Estimates from a network trained on simulations.

Ba5Al2Ge2N8 (Pbcn) by ML-hybrid DFT (HSE06) -> predicted band gap 3.0 eV
CaTi(BO₃)₂ (R3̄, #148) by ML-hybrid DFT (HSE06) -> predicted band gap 4.7 eV
Ba₂La₂ScInO₈ (I4mm, #107) by ML-hybrid DFT (HSE06) -> predicted band gap 4.0 eV
ThGeSeTe3 (Imm2) by ML-hybrid DFT (HSE06) -> predicted band gap 0.8 eV
Na₂V₃O₈ (Ccce, #68) by ML-hybrid DFT (HSE06) -> predicted band gap 2.3 eV
Tl₃CaNi₂F₉ (P3̄m1, #164) by ML-hybrid DFT (HSE06) -> predicted band gap 5.2 eV
Bi₄Zn₃O₄TeSe₂S₂ (I4̄m2, #119) by ML-HSEsol -> predicted band gap 0.8 eV
CuGa3PN5 (P-1) by ML-DD-r²SCANH with spin-orbit coupling -> predicted band gap 2.8 eV
AgPbZnCl₅ (C2/c, #15) by ML-hybrid DFT (HSE06) -> predicted band gap 4.4 eV
Ba₂Ir₃O₁₀ (C2/m, #12) by ML-hybrid DFT (HSE06) -> predicted band gap 0.1 eV
FrHgBr₂Cl (P4/mmm, #123) by ML-hybrid DFT (HSE06) -> predicted band gap 0.2 eV
LaRhCdH6 (F-43m) by ML-hybrid DFT (HSE06) -> predicted band gap 1.4 eV
Au₂SiS₃ (C2/m, #12) by ML-hybrid DFT (HSE06) -> predicted band gap 2.1 eV
S2AuAlO6 (R-3m) by ML-hybrid DFT (HSE06) -> predicted band gap 4.2 eV
BiPd2Se3 (P-3m1) by ML-hybrid DFT (HSE06) -> predicted band gap 0.0 eV
LiBaLuS3 (P3) by ML-hybrid DFT (HSE06) -> predicted band gap 3.0 eV
TlBi₂Te₃ (P3̄m1, #164) by ML-hybrid DFT (HSE06) -> predicted band gap 0.0 eV
Li4Sb2O7 (P-1) by ML-hybrid DFT (HSE06) -> predicted band gap 4.5 eV
Sr₂MgTeO₆ (C2/m, #12) by ML-G0W0 with spin-orbit coupling -> predicted band gap 5.6 eV
PdIn₂Ge₂ (I4₁/amd, #141) by ML-hybrid DFT (HSE06) -> predicted band gap 0.0 eV
Te₁₀Pt₉Se₄ (P31m, #157) by ML-HSE06+D3 -> predicted band gap 0.0 eV
CsSbO4F (C2/m) by ML-hybrid DFT (HSE06) -> predicted band gap 3.0 eV
Cs₂Rb₃Mo₇BrO₂₃ (C2/c, #15) by ML-hybrid DFT (HSE06) -> predicted band gap 4.3 eV
In₄As₂SeS₈ (P1̄, #2) by ML-DD-r²SCANH with spin-orbit coupling -> predicted band gap 2.3 eV